ML-r2SCAN predicts that MoPd2Au2 (space group P-3m1) has an elastic shear modulus of 40 GPa.

ML-r2SCAN predicts that Tl2TiW3O12 (space group C2) has a hole effective mass of 4 m_e.

ML-HSE06 gives the (100) surface of MgBe3Se4 (space group P-43m) (from the bulk band edges) an ionization potential of 6.3 eV.

ML-r2SCAN+rVV10 with HSE06 band edges predicts that 1L-SnO/VTe2 (remark: this method failed a lab check) has a φBn of 2.5 eV.

ML-r2SCAN predicts that a neutral copper monovacancy in Cu2O5As (space group Pc) (Cu-rich regime) has an E_form of 3.0 eV.

ML-r2SCAN+rVV10 with HSE06 band edges gives a selenium monovacancy in Sn4Se9 (space group C2/m) (growth conditions most conducive to defect formation) (remark: further charges may be stable) an E_form (EF at midgap) of 0.7 eV.

ML-r2SCAN gives Y5Al2Zn (space group I-43m) an elastic shear modulus of 31 GPa.

ML-HSE06 predicts that the (110) surface of Sr2DyTaO6 (space group Fm-3m) (from the bulk band edges) (remark: 4f levels left out) has an ionization potential of 6.7 eV.

ML-HSE06+SOC gives the interface of Cd0.25Mg0.75Te with Hg0.5Mg0.5S0.25Te0.75 on a (001) CdTe substrate (remark: this method failed a lab check) a hole barrier from Cd0.25Mg0.75Te into Hg0.5Mg0.5S0.25Te0.75 of -0.4 eV.

ML-r2SCAN predicts that a neutral palladium monovacancy in SnPdLa (space group P63/mmc) (Pd-rich regime) has an E_form of 1.5 eV.

ML-r2SCAN gives SnMg2S4 (space group Pnna) (remark: without LO-TO splitting) a maximum zone-center phonon frequency (no LO-TO splitting) of 389 cm^-1.

ML-HSE06+SOC gives the interface of In0.3125Ga0.6875P with In0.3125Al0.6875P on a (110) AlAs substrate (remark: this method failed a lab check) an electron barrier from In0.3125Ga0.6875P into In0.3125Al0.6875P of -0.1 eV.

ML-r2SCAN predicts that La4Ac3Se (space group R-3m) has an elastic shear modulus of 16 GPa.

ML-r2SCAN+rVV10 predicts that monolayer PdS2 on NiAl(110) has a work of separation without relaxation of 1.7 J/m^2.

ML-r2SCAN+rVV10 predicts that 1L-antimonene/Sn (101) has a work of separation without relaxation of 0.4 J/m^2.

ML-r2SCAN gives SrHf4In6AgSn3 (space group C2) a predicted energy band gap of 0.0 eV.